Machine-learning estimates for known or invented materials

ML-r²SCAN with HSE06 band edges run on MoRh3–3C-SiC(001) interface (remark: this method failed a lab check) finished: electron barrier = 0.77 eV
ML-r²SCAN with HSE06 band edges run on lanthanum monoselenide–AlGaN2(10-10) interface (remark: this method failed a lab check) finished: electron barrier = 1.56 eV